Estimates for ideal, clean interfaces

According to estimated r2SCAN+rVV10, tetragonal magnesium fluoride (100) covered by triclinic magnesium pyrovanadate (001) has a W$_{sep}$ of 0.82 J/m^2.
At the estimated r2SCAN+rVV10 level, Pm-3m YbHg(100) on Cmcm Zr3AlN(021) shows a W$_{sep}$ of 2.52 J/m^2.
According to estimated r2SCAN+rVV10, rhombohedral SrCeN$_2$(10-14) covered by cubic gallium arsenide (100) has a W$_{sep}$ of 1.26 J/m^2.
According to estimated r2SCAN+rVV10, P-3m1 Ni2In3(01-11) on I-42m V3S(110) has a W$_{sep}$ of 2.63 J/m^2.
According to estimated r2SCAN+rVV10, orthorhombic RuAl$_2$(111) covered by tetragonal dititanium nitride (210) (remark: this method failed a lab check: work of separation) has a W$_{sep}$ of 3.14 J/m^2.
According to estimated r2SCAN+rVV10, orthorhombic calcium titanate (100) covered by cubic silicon(100) has a W$_{sep}$ of 1.46 J/m^2.
At the estimated r2SCAN+rVV10 level, rhombohedral iron borate (0001) covered by orthorhombic barium chloride (001) shows a W$_{sep}$ of 0.92 J/m^2.
According to estimated r2SCAN+rVV10, orthorhombic Ag$_3$Sn(100) covered by tetragonal tin(100) has a W$_{sep}$ of 1.26 J/m^2.
At the estimated r2SCAN+rVV10 level, titanium(0001) on yttrium orthoaluminate (100) (remark: this method failed a lab check: a work of adhesion's change between two substrates) shows a W$_{sep}$ of 2.5 J/m^2.
According to estimated r2SCAN+rVV10, orthorhombic copper monotelluride (001) covered by cubic Co$_2$FeAl(100) has a W$_{sep}$ of 1.99 J/m^2.
At the estimated r2SCAN+rVV10 level, rhombohedral RbLaO$_2$(0001) covered by trigonal tantalum hemicarbide (0001) (remark: this method failed a lab check: work of separation) shows a W$_{sep}$ of 0.42 J/m^2.
According to estimated r2SCAN+rVV10, cubic tantalum carbide (100) covered by cubic gold(110) has a W$_{sep}$ of 1.83 J/m^2.
At the estimated r2SCAN+rVV10 level, Pmc21 ScAlN2(100) [wurtzite (11-20)] on I4/mcm Ba3SiO5(110) shows a W$_{sep}$ of 2.04 J/m^2.
At the estimated r2SCAN+rVV10 level, hafnium(0001) on corundum-type indium oxide (01−12) (remark: this method failed a lab check: a work of adhesion's change between two substrates) shows a W$_{sep}$ of 4.94 J/m^2.
According to estimated r2SCAN+rVV10, Immm V3B4(110) on Cmcm SrSn(010) has a W$_{sep}$ of 1.52 J/m^2.
According to estimated r2SCAN+rVV10, orthorhombic Ti$_9$Se$_2$(010) covered by hexagonal V$_2$GaC(0001) has a W$_{sep}$ of 3.65 J/m^2.